Estimated by a model fitted to DFT

Formula, Functional, Remark, Work of separation [J/m²]
SrTiN2(001) on top of CdO(100), ML-predicted r2SCAN+rVV10, -, 1.09
P4/mmm Sr2Nb5O9(001) on Pm-3m TmIn3(100), ML-predicted r2SCAN+rVV10, -, 1.33
ZnSe(110) on top of hexagonal MoS2(0001), ML-predicted r2SCAN+rVV10, -, 0.25
PtIn2(111) on top of Ir(110), ML-predicted r2SCAN+rVV10, -, 3.53
IrO2(101) on top of HfH2(101), ML-predicted r2SCAN+rVV10, -, 4.39
ZrB2(10-11) on top of BeAl2O4(010), ML-predicted r2SCAN+rVV10, this method failed a lab check: work of separation, 1.58
ScAlCO(01-12) on top of SrCaSn(100), ML-predicted r2SCAN+rVV10, -, 0.85
Ti-terminated Ti3AlC2(0001)/Rh(001) interface, ML-predicted r2SCAN+rVV10, "this method has passed no lab check, and failed one on pairs that react", 6.29
P-3m1 SrMg2Bi2(10-11) on P21/c Ag2SiS3(001), ML-predicted r2SCAN+rVV10, -, 0.64
FeB(110) on top of RbHoSe2(10-14), ML-predicted r2SCAN+rVV10, this method failed a lab check: work of separation, 1.11
P63/mmc Tc(10-10) on P63/mmc Sr(10-10), ML-predicted r2SCAN+rVV10, -, 2.25
ThNi2(10-11) on top of Ti(0001), ML-predicted r2SCAN+rVV10, -, 3.71
Co2Si(001) on top of Li2PdO2(001), ML-predicted r2SCAN+rVV10, this method failed a lab check: work of separation, 1.51
Pm-3m ZrIr3(100) on Amm2 BaTiO3(100), ML-predicted r2SCAN+rVV10, this method failed a lab check: work of separation, 3.13
Os(10-10) on top of LuPO4(100), ML-predicted r2SCAN+rVV10, this method failed a lab check: work of separation, 0.87
CoGa3(111) on top of hexagonal C(0001), ML-predicted r2SCAN+rVV10, -, 0.34